Task: estimate the ML-r2SCAN result for LiGaRu2O6 (C2/c).
Answer: static relative permittivity 18.9

Q: What does ML-r2SCAN give for C9H14BrN (P21)?
A: The static relative permittivity is 4.03.

Task: estimate the ML-r2SCAN result for Rb3LiBe2F8 (Pbcn).
Answer: static relative permittivity 6.34

Task: estimate the ML-r²SCAN+U and HSE06 result for Y2Tm2SeSO12 (R3m).
Answer: static relative permittivity 11.7

Q: What does ML-r²SCAN+rVV10 give for BaGeSe2 (C2/c)?
A: The static relative permittivity is 16.8.

Task: estimate the ML-r²SCAN and r²SCAN+rVV10 result for chalcopyrite MgGeSb2.
Answer: static relative permittivity 14.5

Q: What does ML-r²SCANh give for InGa2Sb3 (Cc)?
A: The static relative permittivity is 16.1.

Q: What does ML-r²SCAN+U and HSE06 give for La2Ti4O11 (R-3c)?
A: The static relative permittivity is 83.

Q: What does ML-r2SCAN give for AgCoS2 (R-3m)?
A: The static relative permittivity is 12.4.

Q: What does ML-r2SCAN give for RbSiBO4 (I-4)?
A: The static relative permittivity is 6.07.

Task: estimate the ML-r2SCAN result for AlV2AsO9 (P31m).
Answer: static relative permittivity 10.6

Q: What does ML-r2SCAN give for Ca2(SO4)(TeO3)2 (P-62m)?
A: The static relative permittivity is 12.7.

Task: estimate the ML-r²SCAN+rVV10 and HSE06 result for InZrCl6·4H2O (P2_1/c).
Answer: static relative permittivity 6.43

Q: What does ML-r²SCAN+U and HSE06 give for HfTeO4 (C2/m)?
A: The static relative permittivity is 23.0.

Task: estimate the ML-r²SCAN+U+rVV10, with HSE06's ε∞ result for PbCu6MnW8O32 (C2).
Answer: static relative permittivity 19.8

Q: What does ML-r²SCANh give for NaLa5Te8 (I-4)?
A: The static relative permittivity is 22.5.

Q: What does ML-r2SCAN give for sodium antimony disulfide (P-1)?
A: The static relative permittivity is 26.6.

Task: estimate the ML-r²SCAN, with HSE06's ε∞ result for Ba2Ca3Hf8Mg3O24 (P2_1/c).
Answer: static relative permittivity 25.3

Q: What does ML-r²SCAN and r²SCAN+rVV10 give for SrCa2As2 (P-3m1)?
A: The static relative permittivity is 13.0.

Task: estimate the ML-r²SCANh result for RbNa2AsO4 (I-42m).
Answer: static relative permittivity 6.07

Q: What does ML-r²SCAN and r²SCAN+rVV10 give for InHI4 (P2_1/c)?
A: The static relative permittivity is 6.8.

Q: What does ML-r2SCAN give for Lu2Te4O11 (C2/c)?
A: The static relative permittivity is 21.6.

Q: What does ML-r²SCAN and HSE06 give for bismuth titanate (Cc)?
A: The static relative permittivity is 83.

Q: What does ML-r²SCAN+rVV10 give for Zn5In4Ga4S17 (R32)?
A: The static relative permittivity is 9.5.